Estimates, from a fitted model

ML-estimated average volume per atom [Å³]
Sc2TlSn2: 23.4
Au3Mn2Sb18: 26.7
Ba2MnS6Ti: 23.1
Br9C4O3RbS (P2_1/c, No. 14): 26.2
Ga2O9Sn2Sr2: 13.55
Au4COF6: 15.28
InSe4Ta: 24.7
Cu3LuN3: 11.53
Zr0.7Hf0.3Ge: 18.47
FN2OP6W4: 13.99
VBaSeO5Br: 17.52
Na3Rb3W2O6F6: 16.14
Ba2C2F3InO6 (Pbcn, No. 60): 13.90
As2H9NO8: 9.85
Gd6O12W: 14.05
TaTl2AgO4 (P21/c): 18.05
CeSiAg: 22.5
Ba8Bi12Ga10O41: 16.41
Al2Bi2Na2O7: 14.79
LiEuO2: 12.55
Al12Si20Ti2Zr9: 16.43
GeW (Fm-3m, No. 225): 15.12
KCa0.05Mn1.5Ni0.25Cu0.2O4: 13.32
NbS4Sm: 21.6